At the ML-r2SCAN level, the rhombohedral Mg4Co3Zn (0001) surface (#166) shows a work function of 3.72 eV. According to ML-r²SCAN+rVV10, amorphous yttrium zirconium niobium oxide (Y0.49Zr0.47Nb0.04O1.775) (remark: a learned potential made the glass) has a volumetric mass density of 5.33 g/cc.